Predictions of a model fitted to DFT for known or invented materials (not calculations):

Pr₂MnN₃ [Immm] by ML-r2SCAN+rVV10 -> energy of formation -1.30 eV/atom
Mg₅In₂Ga [I4/mmm] by ML-r2SCAN -> energy of formation -0.09 eV/atom
Ti₁₃Mn₃Co₉Pd₆Au₂ [R3m] by ML-r2SCAN -> energy of formation -0.41 eV/atom
Ba₅Cu₂ [P31m] by ML-r2SCAN -> energy of formation 0.03 eV/atom
Sc₅Pd₄Si₆ [Immm] by ML-r2SCAN+rVV10 -> energy of formation -0.99 eV/atom
Cr₂B₃TeRhO₁₀ [I4/mmm] by ML-r2SCAN+U+rVV10 -> energy of formation -2.03 eV/atom
Co₂PdPtGe₂ [P4mm] by ML-r2SCAN -> energy of formation -0.20 eV/atom
CuPtTe4 [P2/m] by ML-r2SCAN+rVV10 -> energy of formation -0.22 eV/atom
LaAl2Au2Zn2 [R-3m] by ML-r2SCAN -> energy of formation -0.57 eV/atom
Hf₂Ti₂C₃ [R3̄m] by ML-r2SCAN -> energy of formation -0.92 eV/atom
Sc₃SiSn₃AsO₁₁ [P1̄] by ML-r2SCAN -> energy of formation -2.61 eV/atom
TlAg₈Cu₈Al₁₅S₃₂ [P4̄] by ML-r2SCANh -> energy of formation -0.92 eV/atom
Na₈Li₈GdErO₁₂ [P3m1] by ML-r2SCAN -> energy of formation -2.03 eV/atom
Y5Ge4Te [Pmmn] by ML-r2SCAN -> energy of formation -1.11 eV/atom
Co2NiPtN [P4/mmm] by ML-r2SCAN -> energy of formation -0.05 eV/atom
Ti₂Mn₃Pd₈Sc₃ [P4/mmm] by ML-r2SCAN -> energy of formation -0.70 eV/atom
ZnSc₂C₆ [R3̄m] by ML-r2SCAN -> energy of formation -0.12 eV/atom
AlGe₃N₅ [P2₁/c] by ML-r2SCAN -> energy of formation -0.41 eV/atom
AuIn₈Bi₂ [Pmm2] by ML-r2SCAN -> energy of formation -0.02 eV/atom
Cu₁₂Rh₁₃SiO₂₇F [Pm] by ML-r2SCAN+U+rVV10 -> energy of formation -0.96 eV/atom
Sn₂OIF [Ccc2] by ML-r2SCAN -> energy of formation -1.41 eV/atom
AgInSi2P4 [I-4] by ML-r2SCAN -> energy of formation -0.22 eV/atom
NbZnBiRuW₄ [I4/mmm] by ML-r2SCAN -> energy of formation 0.10 eV/atom
Ti₁₂AuGa₃ [Pmmm] by ML-r2SCAN -> energy of formation -0.33 eV/atom